# Surrogate-model predictions for possibly hypothetical materials (not first-principles results)

Q: What does ML-r2SCAN meta-GGA give for orthorhombic CCoNd2 (space group Immm)?
A: The mean linear thermal expansion at 300 K is 7.5 ppm/K.

Q: What does ML-r2SCAN meta-GGA give for MgZnHfO4 (space group Imma)?
A: The static permittivity is 15.3.

Task: estimate the ML-r2SCAN meta-GGA result for a film of Re on Si(001), with Se segregation.
Answer: interface energy 1.02 J/m²

Task: estimate the ML-r2SCAN meta-GGA result for In/V site exchange in monoclinic InO9V3 (space group C2/c) (charge: 0).
Answer: energy to exchange two nearby atoms 2.82 eV